# Learned estimates of DFT results for materials that may not exist (not calculations)

Cs3ReSe5 [P63/m]; ML-r2SCAN0 (remark: without LO-TO splitting); highest phonon wavenumber at q = 0 (without LO–TO splitting): 318 cm^-1
BaPu2·2H2O [C2/c]; ML-r2SCAN meta-GGA (remark: without LO-TO splitting); highest phonon wavenumber at q = 0 (without LO–TO splitting): 1281 cm^-1
MgFeSiO4 [Pnma]; ML-r2SCAN+U (remark: without LO-TO splitting); highest phonon wavenumber at q = 0 (without LO–TO splitting): 981 cm^-1
GaSiSbSe [R3m]; ML-r2SCAN+rVV10 (remark: without LO-TO splitting); highest phonon wavenumber at q = 0 (without LO–TO splitting): 404 cm^-1
CoIn3 [P4_2/mnm]; ML-r2SCAN meta-GGA (remark: without LO-TO splitting); highest phonon wavenumber at q = 0 (without LO–TO splitting): 249 cm^-1
Tb2SnSe4 [P2/m]; ML-r2SCAN+rVV10 (remark: without LO-TO splitting); highest phonon wavenumber at q = 0 (without LO–TO splitting): 186 cm^-1
CaLu2Hg4Te8 [P2_1/c]; ML-r2SCAN+rVV10 (remark: without LO-TO splitting); highest phonon wavenumber at q = 0 (without LO–TO splitting): 192 cm^-1
Ba4HfNb9O18 [P4/mmm]; ML-r2SCAN meta-GGA (remark: without LO-TO splitting); highest phonon wavenumber at q = 0 (without LO–TO splitting): 702 cm^-1